Surrogate-model predictions

According to estimated r2SCAN+rVV10, monoclinic HfO2(10-1) deposited on trigonal CaMg2As2(10-11) has an ideal work of separation of 1.31 J m-2.